Sr₃Al₃Ga₂Ag₂Pd₄ in P6₃/mmc by ML-r²SCAN -> ΔHf -0.59 eV per atom
lithium silver rhenium oxide LiAgRe₂O₈ in I-4, (110)-oriented surface by ML-r²SCAN -> surface energy σ 0.26 J m⁻²
Cu₃Au(111) on top of Ta₂C(01−12) by ML-r2SCAN+rVV10 (remark: this method failed a lab check) -> work of separation W_sep 3.36 J m⁻²
SrCuAg₂ intermetallic in Cmcm by ML-r²SCAN -> G-modulus 20.8 GPa
glassy Si₀.₉₅Al₀.₀₅O₁.₃₆N₀.₄₁ by an ML model of a learned potential -> mass density ρm 2.47 g/cm3
rubidium lithium actinium oxide RbLiAc₂O₄ in Cmcm, temperature: 300 K by ML-r²SCAN -> monoisotopic lattice thermal conductivity 2.26 W m-1 K-1
glassy Al₀.₇₇Ta₀.₂₃O₀.₆₉N₀.₆₉ by ML-r²SCAN (remark: a learned potential made the glass) -> dielectric constant κ (static) 12.9
Fm-3m VH2(111) on I-43d Bi4Si3O12(110) by ML-r2SCAN+rVV10 with HSE06 band edges (remark: this method failed a lab check) -> n-type SBH 2.00 eV
TiAlN₂(001) (P4/mmm) [rock salt (100)]/Mg(0001) (P6₃/mmc) by ML-r2SCAN+rVV10 (remark: this method failed a lab check) -> work of separation W_sep 1.22 J m⁻²
GaC₃N₅ in P2₁/c by ML-r2SCAN and r2SCAN+rVV10 -> ε∞ 3.90
silver aluminum sulfide AgAlS₂ in Fd-3m, (210)-oriented surface by ML-r²SCAN -> surface energy σ 0.38 J m⁻²
Sr₉Ce₆Nd₃Y₁₂N₃₂ in P4/n by ML-HSE (remark: 4f levels left out) -> predicted band-gap energy 0.18 eV